Estimated by a model fitted to DFT

LaCuOSe(102) [P4/nmm]/SrTiO₃(100) [Pm3̄m] junction by estimated r²SCAN+rVV10 -> ideal work of separation (W_sep) 1.4 J m⁻²
CuAu₃(100) [Pm3̄m]/WSi₂(001) [I4/mmm] junction by estimated r²SCAN+rVV10 -> ideal work of separation (W_sep) 3.03 J m⁻²
Ni₃Si(100) [Pm3̄m]/V₃B₄(001) [Immm] junction by estimated r²SCAN+rVV10 -> ideal work of separation (W_sep) 5.16 J m⁻²
Ce(001) bonded to SnO₂(110) (rutile type) by estimated r²SCAN+rVV10 (remark: this method failed a lab check: a work of adhesion's change between two substrates) -> separation work 3.27 J m⁻²
Cu₃Al(100) [Pmmn]/Pd₅B₂(201) [C2/c] junction by estimated r²SCAN+rVV10 -> ideal work of separation (W_sep) 3.16 J m⁻²
Sb(0001) bonded to SiO₂(110) (rutile structure) by estimated r²SCAN+rVV10 (remark: this method failed a lab check: a work of adhesion's change between two substrates) -> separation work 0.34 J m⁻²
Ag₂F(101̄0) [P3̄m1]/FeRh(100) [Pm3̄m] junction by estimated r²SCAN+rVV10 -> ideal work of separation (W_sep) 3.22 J m⁻²
Na(110) bonded to RuO₂(100) (rutile type) by estimated r²SCAN+rVV10 (remark: this method has passed no lab check, and failed one on pairs that react) -> separation work 2.02 J m⁻²
K₂SnCl₆(110) [Fm3̄m]/CdF₂(111) [Fm3̄m] junction by estimated r²SCAN+rVV10 -> ideal work of separation (W_sep) 0.3 J m⁻²
Rb₂O(111) [Fm3̄m]/Sr₃P₂O₈(0001) [R3̄m] junction by estimated r²SCAN+rVV10 -> ideal work of separation (W_sep) 0.61 J m⁻²
NbB(010) [Cmcm]/MgB₄(101) [Pnma] junction by estimated r²SCAN+rVV10 (remark: this method failed a lab check: work of separation) -> ideal work of separation (W_sep) 3.31 J m⁻²
In(110) [I4/mmm]/NaI(110) [Fm3̄m] junction by estimated r²SCAN+rVV10 (remark: this method failed a lab check: work of separation) -> ideal work of separation (W_sep) 0.26 J m⁻²